Machine-learning estimates, not calculations

Al2O3 (space group C2/m), migration of interstitial Ru, θ-phase, charge +3 / ML-predicted r2SCAN / migration barrier: 1.3 eV
ZnS (space group F-43m), Si interstitial [+2], zinc-blende / estimated r2SCAN / migration energy: 0.89 eV
rock-salt ZrN, vacancy-mediated Pd_Zr (V_Zr partner) / ML-predicted r2SCAN / migration barrier: 3.08 eV
GaAs (space group F-43m), migration of interstitial Zr, zinc-blende, charge 0 / estimated r2SCAN / activation energy for migration: 1.67 eV
SiC, Na_Si bound to a nearest-neighbour Si vacancy, q = +1, 4H / ML-r2SCAN / migration energy: 4.85 eV
Ge, Si on interstitial sites with charge 0, diamond-cubic / surrogate r2SCAN / energy barrier for diffusion (excluding formation): 0.64 eV
Si3N4, +2 state of interstitial He atoms, β-phase / ML-estimated r2SCAN / energy barrier for diffusion (excluding formation): 0.26 eV
HfO2, mobile interstitial Re, q = 0, monoclinic / ML-predicted r2SCAN / migration enthalpy: 2.7 eV
CdTe (space group F-43m), +3 state of Ru(i), zinc-blende / estimated r2SCAN / migration barrier: 0.98 eV
Y3Al5O12 (space group Ia-3d), Cr_int(+3), garnet / ML-predicted r2SCAN / energy barrier for diffusion (excluding formation): 1.14 eV
BN, 0 state of the Cr interstitial, hexagonal / ML-r2SCAN / migration barrier: 0.25 eV
ZrO2 (space group P21/c), +1 state of the interstitial Na atom, monoclinic / surrogate r2SCAN / migration energy: 2.32 eV
GeO2 (space group P42/mnm), interstitial Mo diffusion, rutile, charge +2 / ML-predicted r2SCAN / activation energy for migration: 1.8 eV
zinc-blende ZnTe, Ge_Zn-V_Zn pair, q = 0 / surrogate r2SCAN / migration barrier: 1.61 eV
zinc-blende AlAs, S_int, q = 0 / ML-predicted HSE06 / migration enthalpy: 1.18 eV
LaAlO3 (space group R-3c), Br_i carrying total charge -1, rhombohedral / ML-estimated r2SCAN / rate-limiting migration barrier: 1.26 eV
NiSi (space group Pnma), Ni-site Y with an adjacent Ni vacancy, orthorhombic / ML-estimated r2SCAN / kinetic barrier to long-range diffusion: 2.52 eV
zircon, ZrSiO4, Ga interstitial with charge +1 / ML-estimated HSE06 / migration barrier: 0.22 eV
Si2N2O (space group Cmc21), Al on interstitial sites with charge 0, orthorhombic / ML-estimated r2SCAN / migration enthalpy: 0.94 eV
CaF2 (space group Fm-3m), vacancy-mediated Ni diffusion, fluorite-type, on Ca's site, paired with a vacancy of Ca, charge -2 / surrogate r2SCAN / long-range migration barrier: 1.89 eV
GaSb (space group F-43m), Cu migration by the interstitial mechanism, zinc-blende, charge 0 / ML-estimated HSE06 / migration barrier: 0.27 eV
BeO (space group P63mc), Sr migration by the vacancy mechanism, wurtzite, on Be's site, paired with a vacancy of Be, charge -2 / surrogate r2SCAN / energy barrier for diffusion (excluding formation): 2.4 eV
Hf0.5Zr0.5O2 in hafnia's polar orthorhombic form, with Hf and Zr in alternate (001) planes, Lu_i [+3] / surrogate HSE06 / migration barrier: 2.4 eV
C, Ti(C) diffusing via V(C) in the 0 charge state, diamond-cubic / ML-estimated HSE06 / migration barrier: 8.9 eV
SnO2 (space group P42/mnm), interstitial C atom in the 0 charge state, rutile / ML-predicted r2SCAN / kinetic barrier to long-range diffusion: 1.65 eV
Si (space group Fd-3m), In migration by the vacancy mechanism, diamond-cubic, on Si's site, paired with a vacancy of Si, charge +1 / ML-predicted r2SCAN / rate-limiting migration barrier: 2 eV
anatase TiO2, +3 state of Sc interstitial / ML-estimated r2SCAN / migration enthalpy: 1.09 eV
GaP (space group F4̄3m, cubic), diffusion of interstitial vanadium, zinc-blende, charge state +2 / ML-estimated HSE06 / migration barrier: 1.5 eV
BAs (space group F-43m), +2 state of Ti_i, zinc-blende / ML-estimated r2SCAN / migration barrier: 2.73 eV
SnO (space group P4/nmm), migration of interstitial W, tetragonal, charge +2 / ML-r2SCAN / activation energy for migration: 1.39 eV
TaN (space group P-6m2), Ba(N) diffusing via V(N), WC-type / ML-predicted r2SCAN / diffusion barrier: 4.26 eV
Cu2O (space group Pn-3m), Be_int [0], cuprite / estimated r2SCAN / kinetic barrier to long-range diffusion: 0.81 eV